Neural-network predictions for real and hypothetical materials (not calculations).

1. BaIr3Si7 (R-3c): ML-r²SCAN imaginary part of the interband dielectric function at 3 eV 17.6
2. RuV3Te3 (P63/m): ML-r²SCAN+rVV10 imaginary part of the interband dielectric function at 3 eV 15.6
3. Ca5Si6 (Cmmm): ML-r²SCAN imaginary part of the interband dielectric function at 3 eV 13.3
4. La7Mg2Te2 (Imm2): ML-r²SCAN imaginary part of the interband dielectric function at 3 eV 7.52